Surrogate-model predictions (not simulated directly).

| Compound | Method | Remark | Mass density ρm [g/cm^3] |
|---|---|---|---|
| melt-quenched amorphous Ge0.4As0.23Se0.37 | ML-r2SCAN+rVV10 | a learned potential made the glass | 4.77 |